Approximate values from a learned model for possibly hypothetical materials.

TmFeIn [Amm2], (211) surface; ML-r²SCAN; specific surface energy 1.3 J m⁻²
CaWO₄ [Cm, #8]; ML-r2SCANh; electronic part of the relative permittivity (εel) 3.4
PtZr15O32 [Fmmm]; ML-r²SCAN; shear modulus G 92 GPa
Fe(110) on KCl(001) (rock salt structure); ML-r2SCAN+rVV10 with HSE06 band edges; n-SBH 2.3 eV
crystalline Ni₃ZrN₄ on an a-ZrO₂ substrate; ML-r²SCAN (remark: a learned potential made the glass; this method failed a lab check); gate electrode EWF 4.0 eV
a-S₀.₆₄Si₀.₂₇Sb₀.₀₉; ML-r2SCAN+D3 (remark: a learned potential made the glass); formation energy -0.5 eV/atom
HLi7U2O10 [Ibam]; ML-r²SCAN; estimated band gap 2.2 eV
Mg2Co(AsO4)2 [P21/c], (001) surface; ML-r2SCAN+U; valence band maximum below the vacuum level 6.9 eV
Ag₆PtSe₂O₁₅ [R3̄m, #166]; ML-r²SCAN; conduction-band effective mass 0.6 mₑ
monolayer TiS3 on AuAl2(111); ML-r2SCAN+rVV10 with HSE06 band edges (remark: this method failed a lab check); n-SBH 0.1 eV
Mg0.375Cd0.0625Zn0.5625O/Mg0.0625Cd0.1875Zn0.75O on In0.3125Al0.6875N(0001); ML-HSE06 with spin–orbit coupling (remark: this method failed a lab check); valence-band edge of Mg₀.₃₇₅Cd₀.₀₆₂₅Zn₀.₅₆₂₅O above that of Mg₀.₀₆₂₅Cd₀.₁₈₇₅Zn₀.₇₅O -0.3 eV
LiSn₂Br₅ [I4/mcm, #140], Vac(Br)[0], Br-rich; ML-r2SCAN+rVV10; formation energy E_f 2.7 eV